Values estimated by a neural network for real and hypothetical materials (not simulated directly):

compound, symmetry, theory, ionisation energy [eV]
(0001) RaZnNI surface, R-3m, ML-r2SCAN+rVV10, 5.48